Surrogate-model predictions

We ran estimated r2SCAN+rVV10 on I-42d magnesium germanium phosphide (110) with a P6<sub>3</sub>/mmc cadmium(0001) overlayer (remark: this method failed a lab check: work of separation) and found that its work of separation per unit area is 0.78 J/m2.

When Pm-3m LaPd3(110) on P63mc CdSe(11-20) is calculated with estimated r2SCAN+rVV10 (remark: this method failed a lab check: work of separation), the work of separation per unit area is 1.48 J/m2.